Machine-learning estimates, not calculations

| Compound | Symmetry | Case | Method | Result |
|---|---|---|---|---|
| baddeleyite (ZrO₂) | - | Naᵢ-Cᵢ pair | ML-hybrid DFT (HSE06) | binding energy (Cᵢ• + Naᵢ• → (Cᵢ-Naᵢ)••, energy released on pairing) 0.02 eV |
| Si | - | vanadium in an interstitial position next to substitutional In | ML-predicted hybrid DFT (HSE06) | binding energy (In_Si′ + vanadiumᵢ•• → (In_Si-vanadiumᵢ)•, energy released on pairing) 1.12 eV |
| O1 Zn1 | - | N_O-La_Zn pair | estimated hybrid DFT (HSE06) | binding energy (La_Zn• + N_O× → (La_Zn-N_O)•, energy released on pairing) 0.16 eV |
| HfO2 | Pca21 | W on Hf's site next to a vacancy of O | ML-estimated hybrid DFT (HSE06) | binding energy (W_Hf× + V_O•• → (W_Hf-V_O)••, energy released on pairing) 0.45 eV |
| beta-Si₃N₄ | P6₃/m | Y_Si-O_N pair | surrogate hybrid DFT (HSE06) | binding energy (O_N• + Y_Si′ → (O_N-Y_Si)×, energy released on pairing) 1.9 eV |
| beta-Ga₂O₃ | - | Coᵢ-Ta_Ga pair | ML-hybrid DFT (HSE06) | binding energy (Ta_Ga× + Coᵢ• → (Ta_Ga-Coᵢ)•, energy released on pairing) 0.18 eV |
| Al1 N1 | - | Mg_Al-As_N pair | ML-estimated hybrid DFT (HSE06) | binding energy (As_N× + Mg_Al′ → (As_N-Mg_Al)′, energy released on pairing) -0.12 eV |
| rhombohedral LaAlO₃ | - | Feᵢ-N_O pair | surrogate hybrid DFT (HSE06) | binding energy (N_O• + Feᵢ••• → (N_O-Feᵢ)••••, energy released on pairing) 0.46 eV |
| Ga1 In1 O4 Zn1 | P2/m | vanadium in an interstitial position next to a Si dopant on an In site, alloy in an ordered configuration | ML-predicted hybrid DFT (HSE06) | binding energy (Si_In• + vanadiumᵢ• → (Si_In-vanadiumᵢ)••, energy released on pairing) 0.32 eV |
| α-Al2O3 | R-3c | Mo on Al's site next to Zn on Al's site | surrogate hybrid DFT (HSE06) | binding energy (neutral defects, energy released on pairing) 3.96 eV |
| Ga1 Sb1 | - | Br_Sb-Al_Ga pair | ML-hybrid DFT (HSE06) | binding energy (Al_Ga× + Br_Sb× → (Al_Ga-Br_Sb)×, energy released on pairing) 0.35 eV |
| 4H-SiC | P6₃mc | Naᵢ-Ti_Si pair | estimated hybrid DFT (HSE06) | binding energy (Ti_Si× + Naᵢ• → (Ti_Si-Naᵢ)•, energy released on pairing) 0.35 eV |
| Ga1 N1 | - | Nᵢ-F_N pair | ML-estimated hybrid DFT (HSE06) | binding energy (Fermi level at the conduction band minimum, energy released on pairing) 2.24 eV |
| zinc-blende GaP | F-43m | Sn on Ga's site next to Zn on Ga's site | estimated hybrid DFT (HSE06) | binding energy (neutral defects, energy released on pairing) 2.6 eV |
| Mg1 O1 | - | Hᵢ-C_O pair | estimated hybrid DFT (HSE06) | binding energy (neutral defects, energy released on pairing) 4.64 eV |
| In1 P1 | - | Clᵢ-Ca_In pair | ML-predicted hybrid DFT (HSE06) | binding energy (Ca_In′ + Clᵢ• → (Ca_In-Clᵢ)×, energy released on pairing) 0.77 eV |
| bixbyite In₂O₃ | - | Ta_In-Na_In pair | ML-predicted hybrid DFT (HSE06) | binding energy (Na_In× + Ta_In•• → (Na_In-Ta_In)••, energy released on pairing) 0.56 eV |
| 2H-WS2 | P63/mmc | Al on W's site next to Nb on W's site | surrogate hybrid DFT (HSE06) | binding energy (Fermi level in the middle of the gap, energy released on pairing) -0.79 eV |
| Ge | - | Zn_Ge-Zn_Ge pair | ML-estimated hybrid DFT (HSE06) | binding energy (Zn_Ge′′ + Zn_Ge′′ + 2 h⁺ → (Zn_Ge-Zn_Ge)′′, energy released on pairing) -0.26 eV |
| Hf1 O4 Zr1 | Pc | Zn_Hf-Ti_Hf pair, alloy in an ordered configuration | ML-hybrid DFT (HSE06) | binding energy (Fermi level at the host's own trapped hole's level, energy released on pairing) 0.21 eV |
| B1 N1 | F-43m | Clᵢ-C_N pair | ML-predicted hybrid DFT (HSE06) | binding energy (Fermi level at the valence band maximum, energy released on pairing) 1.27 eV |
| rutile GeO2 | P42/mnm | vacancy of O next to interstitial Li | ML-hybrid DFT (HSE06) | binding energy (V_O× + Liᵢ• → (V_O-Liᵢ)•, energy released on pairing) 0.69 eV |
| rutile TiO₂ | P4₂/mnm | Se_O-F_O pair | ML-predicted hybrid DFT (HSE06) | binding energy (F_O• + Se_O•• → (F_O-Se_O)•••, energy released on pairing) 0.06 eV |
| sinoite (Si₂N₂O) | - | Cᵢ-Ba_Si pair | ML-predicted hybrid DFT (HSE06) | binding energy (Ba_Si′ + Cᵢ• → (Ba_Si-Cᵢ)×, energy released on pairing) 2.86 eV |